1. BaBr₆Ru (C2/c, monoclinic): ML-r²SCAN+rVV10 energy separation to the next valence band of the same spin 0.042 eV
2. F₆IrKNi (Imma, orthorhombic): ML-r²SCAN+U energy separation to the next valence band of the same spin 0.028 eV
3. Ag₂F₁₆KNi₂Y₂ (P2₁/c, monoclinic): ML-r²SCAN energy separation to the next valence band of the same spin 0.003 eV
4. BiCsFeO₁₁P₃ (P3̄m1, trigonal): ML-r²SCAN+U energy separation to the next valence band of the same spin 0.035 eV